{"formula": "amorphous Al₀.₇₆K₀.₁₄Zr₀.₁O₁.₄₁", "xc": "ML-DFT-r2SCAN", "remark": "a learned potential made the glass", "low-frequency dielectric constant": 9.0}
{"formula": "amorphous Zn₀.₆₄Zr₀.₂₆Ga₀.₁O₁.₃₁", "xc": "ML-r2SCAN+rVV10", "remark": "a learned potential made the glass", "ΔE_form [eV per atom]": -2.28}
{"formula": "AlCo on amorphous SiO2", "xc": "ML-DFT-r2SCAN", "remark": "a learned potential made the glass", "work of separation W_sep without relaxation [J/m2]": 0.74}
{"formula": "hafnon (hafnium(IV) silicate)", "case": "Au incorporated on the Si sublattice (Au(Si))", "xc": "ML-DD-RSH-CAM", "remark": "further charges may be stable", "(+/0) CTL above the VBM [eV]": 2.55}
{"formula": "tetragonal Y₃Zr₂Sn₅Ge₅", "sg": "P4mm", "xc": "ML-DFT-r2SCAN", "bulk resistivity at room temperature [μΩ cm]": 25.4}
{"formula": "trigonal PdThSe₂", "sg": "P3m1", "case": "Ta incorporated on the Th sublattice (Ta(Th))", "xc": "ML-r2SCAN+rVV10 with HSE06 band edges", "remark": "further charges may be stable", "(+/0) CTL above the VBM [eV]": 0.80}
{"formula": "a-Nb₀.₈Sc₀.₂O₂.₃–SiGe interface", "xc": "ML-r2SCAN with hybrid band edges", "remark": "a learned potential made the glass; this method failed a lab check", "conduction band offset (CBO, barrier for electrons) [eV]": 0.63}
{"formula": "amorphous Al0.8Nb0.2O1.7 on GaN", "xc": "ML-r2SCAN with hybrid band edges", "remark": "a learned potential made the glass; this method failed a lab check", "conduction band offset (CBO, barrier for electrons) [eV]": 1.91}
{"formula": "crystalline Ru3TaAl4 on amorphous ZrO2", "xc": "ML-DFT-r2SCAN", "remark": "a learned potential made the glass; this method failed a lab check", "effective work function (EWF) [eV]": 3.91}
{"formula": "Li(110)/HfSiO₄(101) interface", "xc": "ML-r2SCAN+rVV10 with HSE06 band edges", "n-type Schottky barrier [eV]": 2.09}
{"formula": "amorphous Te₀.₇₂Si₀.₂₃Nb₀.₀₅O₂.₀₂₅", "xc": "ML-r2SCAN+rVV10", "remark": "a learned potential made the glass", "density [g/cm3]": 4.90}
{"formula": "hexagonal RbCrO₂", "sg": "P6₃/mmc", "case": "absolute temperature 300 K", "xc": "ML-DFT-r2SCAN", "isotope-pure lattice thermal conductivity (LTC) [W/m·K]": 19.0}